{"formula": "BiSrO(AsO4)", "sg": "P21/c", "xc": "ML-DFT (r2SCAN)", "hole effective mass m_h* [m0]": 4}
{"formula": "Bi3TaO7", "sg": "P-1", "xc": "ML-r²SCANh", "electronic dielectric constant": 5.5}
{"formula": "monolayer Bi2Se3 on Ta(100)", "xc": "ML-r²SCAN+rVV10 with HSE06 band edges", "remark": "this method failed a lab check", "n-SBH [eV]": -0.4}
{"formula": "aluminum nitride (11-20) (P63mc) on top of lanthanum oxytelluride (102) (I4/mmm)", "xc": "ML-r²SCAN+rVV10 with HSE06 band edges", "hole barrier from AlN into La2O2Te [eV]": -2.1}
{"formula": "Ni2RhSi2", "sg": "C2/m", "case": "(11-1) surface", "xc": "ML-DFT (r2SCAN)", "specific surface energy [J m⁻²]": 1.9}
{"formula": "VNi2Ga/Cd2SeTe(001) interface", "xc": "ML-DFT (r2SCAN)", "interface energy E_int [J m⁻²]": 0.7}
{"formula": "Cs2K2Cu5Pb5Se8", "sg": "Cmcm", "xc": "ML-DFT-PBEsol", "room-temperature resistivity [μΩ·cm]": 109}
{"formula": "RhSn4", "sg": "I41/acd", "case": "neutral missing tin atom (VSn), Sn-rich", "xc": "ML-DFT (r2SCAN)", "E_form [eV]": 0.9}
{"formula": "RbIn(SeO4)2", "sg": "R-3", "case": "pair of Rb_In and In_Rb antisite defects, charge: 0", "xc": "ML-DFT (r2SCAN)", "antisite pair formation energy (nearby sites) [eV]": 4.2}
{"formula": "LaPd4Ge3", "sg": "I4/mmm", "xc": "ML-DFT (r2SCAN)", "shear modulus [GPa]": 32}
{"formula": "amorphous Al0.61Hf0.22Si0.17O1.21N0.32", "xc": "ML-DFT (r2SCAN)", "remark": "a learned potential made the glass", "total dielectric constant (electronic + ionic)": 11}
{"formula": "AgSn on amorphous HfSiO4 with 7 O/nm² between them", "xc": "ML-DFT (r2SCAN)", "remark": "a learned potential made the glass; this method failed a lab check", "WF_eff [eV]": 5.2}
{"formula": "N-terminated ditantalum nitride (−12−11) covered by palladium(111)", "xc": "ML-r²SCAN+rVV10", "remark": "this method failed a lab check", "separation work [J m⁻²]": 3.9}
{"formula": "YbAgW2O8", "sg": "C2/m", "xc": "ML-DFT (r2SCAN)", "electronic dielectric constant": 4.7}
{"formula": "Ba2YBiO6", "sg": "Fm-3m", "case": "(111) facet, from the bulk band edges", "xc": "ML-DFT (r2SCAN)", "VBM depth below vacuum [eV]": 4.1}
{"formula": "Mn3Si4O12", "sg": "P-1", "case": "(131) facet", "xc": "ML-r²SCAN+U", "specific surface energy [J m⁻²]": 0.8}
{"formula": "FeIr2S4", "sg": "Fd-3m", "case": "(111) facet, from the bulk band edges", "xc": "ML-DFT (r2SCAN)", "VBM depth below vacuum [eV]": 5.3}
{"formula": "Sc2CoRuGa4", "sg": "F-43m", "xc": "ML-DFT (r2SCAN)", "plasma frequency [eV]": 2.7}
{"formula": "2L-Cd3Ge2O5(OH)4 (SG 185)", "xc": "ML-r²SCAN+rVV10", "remark": "this method failed a lab check", "work of adhesion (W_ad) [J m⁻²]": 0.40}
{"formula": "Na2Si2O5 (sodium disilicate)", "sg": "P21/c", "xc": "ML-DFT (r2SCAN)", "predicted band gap E_g [eV]": 5.2}
{"formula": "Ho3Zn4Cu9O19", "sg": "C2", "xc": "ML-r²SCAN+U", "remark": "without LO-TO splitting", "highest Γ-point phonon frequency [cm⁻¹]": 642}
{"formula": "YTaNbW", "sg": "Pmm2", "case": "V_Nb migration, path: the easiest", "xc": "ML-r²SCAN on a learned potential's paths", "E_mig [eV]": 1.2}
{"formula": "tin dioxide (100) covered by osmium(0001)", "xc": "ML-r²SCAN+rVV10", "remark": "this method failed a lab check", "separation work [J m⁻²]": 2.2}
{"formula": "Ba4Sr2Ca3Sn3S12", "sg": "P2/m", "xc": "ML-r²SCAN+rVV10", "shear modulus [GPa]": 29}